Estimates from a network trained on simulations for materials that may not exist.

crystal	space group	method	ideal solar conversion efficiency of a 0.5 micron thick PV cell without phonon-assisted absorption [%]
LiMgGaCu2SnO6	P3	ML-r2SCAN shifted to the HSE06 gap	6.2
Bi<sub>2</sub>MgSe<sub>4</sub>	Imma, no. 74	ML-r2SCAN+rVV10 shifted to the HSE06 gap	19.7
Al<sub>4</sub>Si<sub>3</sub>O<sub>12</sub>	C2/m, no. 12	ML-r2SCAN shifted to the HSE06 gap	0.0
SrMn(SO<sub>4</sub>)<sub>2</sub>	R-3, no. 148	ML-r2SCAN+U shifted to the HSE06 gap	0.0